In place of calculations or measurements, all entries below give a machine-learned model's estimate of what the named method would yield. Some random noise has been added.

Entry for the Br-Se pair ($\mathrm{Br_{O}}$–$\mathrm{Se_{O}}$) in hexagonal La$_{2}$O$_{3}$ (P$\bar{3}$m1, No. 164): ML-estimated HSE06 pair binding energy for neutral defects (> 0 is attractive) = -0.93 eV.
If you need the capture energy (drop in energy on adding one neutral interstitial to the neutral cluster) for a monovacancy with four Be substituted in its first shell in diamond-cubic Ge (#227) with carbon at an interstitial site attached, ML-estimated HSE06 gives about 3.4 eV.
Note on the Ba-Cl pair (Ba_{Ga}–Cl_{N}) in wurtzite gallium(III) nitride: complex binding energy (neutral pair from neutral constituents, positive means attraction) with ML-estimated HSE06 is 3.4 eV.
The minimum segregation energy (interface minus semiconductor interior, at the most favourable site) that ML-estimated r²SCAN assigns to a single nitrogen atom replacing Ge located at the Ge (111)/Ni2Si boundary (remark: an idealized interface) is about -1.16 eV.
Question: For a pair made of magnesium on the silicon site and barium on the silicon site in zincblende Si$_{0.5}$Ge$_{0.5}$ (ordered mixed crystal), what is the E$_{bind}$ (> 0 is attractive) for neutral pair from neutral constituents in ML-estimated HSE06? Answer: about 0.70 eV.
Property: binding energy of the added interstitial; system: a dopant-vacancy complex of composition S2V in diamond cubic Si (Fd-3m) with one zirconium atom in an interstitial position attached (remark: all defects neutral); ML-estimated HSE06 value: about 2.1 eV.
We consider a single gallium atom replacing Ge at the interface between MoSi2 and Ge (110) (remark: an idealized interface), for which the ML-estimated r²SCAN segregation energy (energy change on moving the dopant from inside the semiconductor to its most stable interface site) is about -0.3 eV.
This section concerns the Zr_Sr–La_Ti complex in tetragonal SrTiO3 (I4/mcm), whose pairing energy for neutral pair from neutral constituents (isolated defects minus complex) in ML-estimated HSE06 is 3.9 eV.
Estimated segregation energy (best interface site versus semiconductor bulk, negative values favour pile-up) for a substitutional aluminum atom sitting between the Nb4N5 (relaxed from COD 1539323) film and the Si (001) surface (remark: an idealized interface) (ML-estimated r²SCAN): -0.9 eV.
Going by ML-estimated HSE06, the binding energy E<sub>b</sub> (neutral pair from neutral constituents, positive = bound) for the Mo–Zr complex (Mo<sub>Ge</sub>–Zr<sub>Ge</sub>) in diamond-cubic germanium should be 1.8 eV.
If ML-estimated HSE06 is used for an interstitial niobium atom bound to a single In4V defect in silicon (remark: all defects neutral), the resulting interstitial trapping energy is 0.8 eV.
Going by ML-estimated r²SCAN, the segregation energy per dopant atom for a single sulfur interstitial placed at the Mo-on-Ge (110) interface (remark: an idealized interface) should be -1.85 eV.
For interstitial zinc at the junction of V (bcc) and Si (110) (remark: an idealized interface), the segregation energy per dopant atom expected from ML-estimated r²SCAN is about -1.66 eV.
